Estimated by a model fitted to DFT

* α-quartz SiO2 (space group P3221), interstitial C directly beside one Ge atom in place of a host Si atom: ML-HSE06 neutral-state association energy 0.55 eV
* polar orthorhombic HfO2 (space group Pca21), P_Hf substitution next to Ti in place of one Hf atom: ML-estimated HSE06 binding energy for E_F pinned at the host's own trapped hole's level 0.53 eV
* SiC (space group F-43m), interstitial W [0], 3C: ML-predicted r2SCAN activation energy for migration 2.13 eV
* hafnon (HfSiO4), first-neighbour pair formed by interstitial Na and one C atom in place of a host O atom: ML-HSE06 defect-pair binding energy for C_O(-2) + Na_i(-1) → C_O–Na_i(-3) 0.09 eV
* SnO, Pd_int^0, tetragonal: estimated HSE06 energy barrier for diffusion (excluding formation) 0.7 eV
* hexagonal La2O3, interstitial Cr next to interstitial Na: estimated HSE06 binding energy (positive if they attract) (between neutral defects) 0.73 eV
* beta-Ga2O3 (space group C2/m), Ti on Ga's site next to interstitial N: ML-estimated HSE06 binding energy with the Fermi level at the host's own trapped hole's level -1 eV
* bixbyite Y2O3, Ge occupying one Y site and Be at a site normally held by Y side by side: ML-HSE06 neutral binding energy 3.83 eV
* Al2O3 (space group C2/m), Ta atom at an interstitial site [+2], θ-phase: estimated HSE06 rate-limiting migration barrier 1.58 eV
* zircon, ZrSiO4, vacancy of O next to interstitial K: surrogate HSE06 (remark: shallow levels aren't counted) ε(+1/0) measured down from the conduction band edge 1.41 eV
* germanium, first-neighbour pair formed by a single Al atom replacing Ge and one Zn atom in place of a host Ge atom: ML-predicted HSE06 (remark: shallow levels aren't counted) ε(-1/-2) referenced to the valence band edge 0.28 eV
* diamond, nearest-neighbour pair of Bi substituting for C and an extra Fe atom between lattice sites: estimated HSE06 binding energy when E_F lies at mid-gap 0.44 eV